ML-r²SCAN+rVV10 and r²SCAN predicts that LaTeCl [P63mc] has a largest longitudinal d of 9.4 pC/N.
ML-r²SCAN+rVV10 and r²SCAN gives Ca$_{5}$Te$_{4}$Se [P3m1, trigonal] a largest longitudinal d of 26.9 pC/N.